Approximate values from a learned model.

Formula & Space group & System & Functional & Thermal-conductivity-weighted median phonon lifetime [ps] \\
\hline
Hf1 Li1 S4 Sc1 & Imma, no. 74 & at 300 K & ML-r2SCAN & 35.9 \\
S8 Sn1 Zn4 Zr1 & Pnma, no. 62 & at 300 K & ML-r2SCAN & 32.9 \\
ordered CaTe$_{0.75}$S$_{0.25}$ & R3m, no. 160 & at 300 K & ML-r²SCAN+rVV10 & 8.7 \\
ordered MgTe$_{0.25}$S$_{0.75}$ & Pm$\bar{3}$m, no. 221 & at 300 K & ML-r2SCAN & 11.4 \\
Cr1 O4 Si1 Zn1 & Fd$\bar{3}$m, no. 227 & at 300 K & ML-r2SCAN & 19.8 \\
cadmium selenide (CdSe) & F$\bar{4}$3m, no. 216 & at 300 K & ML-r²SCAN+rVV10 & 58 \\
O1 Pt1 Se1 & C2/m, no. 12 & at 300 K & ML-r²SCAN+rVV10 & 46 \\
hafnium germanate (HfGeO$_{4}$) & I$\bar{4}$m2, no. 119 & at 300 K & ML-r2SCAN & 15.8 \\
LiZnGeO3(OH) & P212121 & at 300 K & ML-r2SCAN & 15.4 \\
O9 Sr2 V3 & Cc, no. 9 & at 300 K & ML-r²SCAN+U & 2.30 \\
Ag4 Te4 Ti1 & I$\bar{4}$2m, no. 121 & at 300 K & ML-r²SCAN+rVV10 & 24.2 \\
Ag1 Ra1 Sc1 Te3 & Cmcm, no. 63 & at 300 K & ML-r²SCAN+rVV10 & 11.8 \\
Ge2 Nb4 O26 Ta3 Tm3 & Pm, no. 6 & at 300 K & ML-r2SCAN & 6.2 \\
Cl14 Fe1 Hf6 & P2$_{1}$/m, no. 11 & at 300 K & ML-r²SCAN+rVV10 & 22.6 \\
Ag3H14C12O7 & P42/mbc & at 300 K & ML-r2SCAN & 2.97 \\
As4 Cd1 In4 Se1 & Cm, no. 8 & at 300 K & ML-r2SCAN & 112 \\